WS<sub>2</sub> monolayer contacted by Ti<sub>3</sub>C<sub>2</sub>Cl<sub>2</sub> | ML-r²SCAN+rVV10 with HSE06 band edges (remark: this method failed a lab check) | φ<sub>Bn</sub>: 0.83 eV
α-In<sub>2</sub>Se<sub>3</sub> monolayer (octahedral In down) contacted by Ti<sub>2</sub>CCl<sub>2</sub> | ML-r²SCAN+rVV10 with HSE06 band edges (remark: this method failed a lab check) | φ<sub>Bn</sub>: -0.15 eV
WSSe monolayer (Se side down) contacted by AuAl<sub>2</sub>(111) | ML-r²SCAN+rVV10 with HSE06 band edges (remark: this method failed a lab check) | φ<sub>Bn</sub>: 0.86 eV
BiOI monolayer contacted by Sn(101) | ML-r²SCAN+rVV10 with HSE06 band edges (remark: this method failed a lab check) | φ<sub>Bn</sub>: -0.37 eV
ZrSe<sub>2</sub> monolayer contacted by TaN(100) | ML-r²SCAN+rVV10 with HSE06 band edges (remark: this method failed a lab check) | φ<sub>Bn</sub>: 0.24 eV
GeS monolayer contacted by Sb(0001) | ML-r²SCAN+rVV10 with HSE06 band edges (remark: this method failed a lab check) | φ<sub>Bn</sub>: 1.16 eV
ZrNCl monolayer contacted by Bi(01-12) | ML-r²SCAN+rVV10 with HSE06 band edges (remark: this method failed a lab check) | φ<sub>Bn</sub>: 0.19 eV
ZrS<sub>3</sub> monolayer contacted by VTe<sub>2</sub> | ML-r²SCAN+rVV10 with HSE06 band edges (remark: this method failed a lab check) | φ<sub>Bn</sub>: 0.27 eV
ZrSe<sub>3</sub> monolayer contacted by Ti<sub>2</sub>CCl<sub>2</sub> | ML-r²SCAN+rVV10 with HSE06 band edges (remark: this method failed a lab check) | φ<sub>Bn</sub>: 0.41 eV
GaSe monolayer contacted by NbS<sub>2</sub> | ML-r²SCAN+rVV10 with HSE06 band edges (remark: this method failed a lab check) | φ<sub>Bn</sub>: 2.46 eV
ZrSe<sub>2</sub> monolayer contacted by PtTe<sub>2</sub> | ML-r²SCAN+rVV10 with HSE06 band edges (remark: this method failed a lab check) | φ<sub>Bn</sub>: 0.23 eV
GaSe monolayer contacted by Ta(110) | ML-r²SCAN+rVV10 with HSE06 band edges (remark: this method failed a lab check) | φ<sub>Bn</sub>: 1.61 eV
MoS<sub>2</sub> monolayer contacted by PdBi<sub>2</sub> | ML-r²SCAN+rVV10 with HSE06 band edges (remark: this method failed a lab check) | φ<sub>Bn</sub>: 0.24 eV
monolayer GeSe on Co(0001) | ML-r²SCAN+rVV10 with HSE06 band edges (remark: this method failed a lab check) | φ<sub>Bn</sub>: 0.98 eV
PbI<sub>2</sub> monolayer contacted by RuO<sub>2</sub>(110) | ML-r²SCAN+rVV10 with HSE06 band edges (remark: this method failed a lab check) | φ<sub>Bn</sub>: 1.17 eV
GeS monolayer contacted by Al(110) | ML-r²SCAN+rVV10 with HSE06 band edges (remark: this method failed a lab check) | φ<sub>Bn</sub>: 0.88 eV
α-In<sub>2</sub>Se<sub>3</sub> monolayer (tetrahedral In down) contacted by V(110) | ML-r²SCAN+rVV10 with HSE06 band edges (remark: this method failed a lab check) | φ<sub>Bn</sub>: 0.55 eV
monolayer phosphorene on Ru(0001) | ML-r²SCAN+rVV10 with HSE06 band edges (remark: this method failed a lab check) | φ<sub>Bn</sub>: 0.51 eV
monolayer HfS2 on CoSi2(111) | ML-r²SCAN+rVV10 with HSE06 band edges (remark: this method failed a lab check) | φ<sub>Bn</sub>: 0.37 eV
Bi<sub>2</sub>Te<sub>3</sub> monolayer contacted by Mg(0001) | ML-r²SCAN+rVV10 with HSE06 band edges (remark: this method failed a lab check) | φ<sub>Bn</sub>: -0.89 eV
WSSe monolayer (Se side down) contacted by Pd(100) | ML-r²SCAN+rVV10 with HSE06 band edges (remark: this method failed a lab check) | φ<sub>Bn</sub>: 1.25 eV
monolayer PtSe2 on CoSi2(110) | ML-r²SCAN+rVV10 with HSE06 band edges (remark: this method failed a lab check) | φ<sub>Bn</sub>: 0.95 eV
monolayer MoTe2 on Au(111) | ML-r²SCAN+rVV10 with HSE06 band edges (remark: this method failed a lab check) | φ<sub>Bn</sub>: 0.62 eV
monolayer WS2 on Ir(111) | ML-r²SCAN+rVV10 with HSE06 band edges (remark: this method failed a lab check) | φ<sub>Bn</sub>: 0.86 eV